Estimates, from a fitted model

Columns: ML-estimated volume per atom [Å³/atom]; ML-estimated bulk modulus B [GPa]; ML-estimated melting point T_m [K]; ML-estimated Debye characteristic temperature [kelvin]; ML-estimated modulus of elasticity [GPa]
Na3MgHAs2S8 is 22 23.6 751 254 31
VH6O2Cl5SF5 [P21/c, #14] is 14.9 11.0 319 211 15
CuI2H12Br2C12N2 is 13.8 12.0 558 199 15
C7H8BrCuLiS is 11.7 13.3 529 256 16
HfBPt2 is 14.0 242 1973 272 210
LiCa is 33 14.7 642 241 13
CsSn3Pt3 is 24 74 1273 171 71
Rb3InAs2 is 37 18.2 953 152 22
V12H14Br4N4O2Ni is 11.2 57 1264 391 90
Ba0.95Er2Pb0.05S4 is 25 67 1959 269 90
Ni3Ag2Ge4O12 [P-1, #2] is 11.5 129 1406 406 120
TlC0.05Sn0.95 is 28 36.5 434 109 28
Cs2BeC4O8 is 15.4 29.4 841 272 38
MgTaFeO5 is 11.3 162 1814 513 210
Na0.855K0.285Mg1.83Al4.74Si1.23O12 is 11.7 111 1743 640 140
B3S8 is 21 13.9 562 262 26
CsHf0.22W1.78O6 is 15.8 72 1350 278 100
NdAl3H12 [Fm-3c] is 10.6 36.2 759 515 69
Sb3S4Br is 25 24.9 783 190 34
MgNi6Ge6 is 13.5 142 1186 397 170
Pr2Sc5F21 is 15.6 67 1487 408 100
Cu2Rh3 is 13.1 199 1533 389 220
KLaMo2O8 is 14.9 65 1442 314 72
Na2P2PtO7 is 13.0 44.6 996 322 53